Task: estimate the ML-r2SCAN+rVV10 on a learned potential's paths result for vacancy-mediated B self-diffusion in B4SbP3 (P-43m) (ion charge: 3, path: the easiest).
Answer: barrier height for migration 3.11 eV

Task: estimate the ML-r2SCAN+rVV10 on a learned potential's paths result for vacancy-mediated Sm self-diffusion in samarium disulfide (Immm) (ion charge: 3, path: the easiest).
Answer: barrier height for migration 1.51 eV